Estimates for ideal, clean interfaces

PtP2(100) (Pa-3)/BiOCl(001) (P4/nmm) interface | estimated r²SCAN+rVV10 | work of separation (WoS) 0.54 J m⁻²
Pm-3n Mo3Si(110) on F-43m ErNiSb(110) | estimated r²SCAN+rVV10 (remark: this method failed a lab check: work of separation) | work of separation (WoS) 3.08 J m⁻²
YPd3(111) (Pm-3m)/CaNb2O4(010) (Pbcm) interface | estimated r²SCAN+rVV10 (remark: this method failed a lab check: work of separation) | work of separation (WoS) 1.46 J m⁻²
P42/mnm V8N(100) on Pm-3m BaNbO3(100) | estimated r²SCAN+rVV10 | work of separation (WoS) 3.26 J m⁻²
Cu(110) (Fm-3m)/Au(100) (Fm-3m) interface | estimated r²SCAN+rVV10 | work of separation (WoS) 2.89 J m⁻²
Fm-3m TiC(100) on Pm-3m CsPbF3(100) | estimated r²SCAN+rVV10 (remark: this method failed a lab check: work of separation) | work of separation (WoS) 0.81 J m⁻²
Cu3Au(100) (Pm-3m)/In(110) (I4/mmm) interface | estimated r²SCAN+rVV10 | work of separation (WoS) 2.25 J m⁻²
TiC(100) (Fm-3m)/Cs2Se3(010) (Cmc2_1) interface | estimated r²SCAN+rVV10 (remark: this method failed a lab check: work of separation) | work of separation (WoS) 0.35 J m⁻²
Pd(110) (Fm-3m)/La4O4Se3(100) (Amm2) interface | estimated r²SCAN+rVV10 (remark: this method failed a lab check: work of separation) | work of separation (WoS) 1.38 J m⁻²
TiC(100) (Fm-3m)/PbCl2(100) (Pnma) interface | estimated r²SCAN+rVV10 (remark: this method failed a lab check: work of separation) | work of separation (WoS) 0.36 J m⁻²
SrSi6N8(100) (Imm2)/SrIn2O4(001) (Pnma) interface | estimated r²SCAN+rVV10 | work of separation (WoS) 2.02 J m⁻²
PtIn2(110) (Fm-3m)/ZnSiAs2(110) (I-42d) interface | estimated r²SCAN+rVV10 (remark: this method failed a lab check: work of separation) | work of separation (WoS) 1.23 J m⁻²